Neural-network predictions:

At the ML-r²SCAN+rVV10 level, cubic Cu3TaS4 (110) with a cubic Dy2O3 (110) overlayer (remark: this method failed a lab check) shows a work of separation of 1.06 J/m².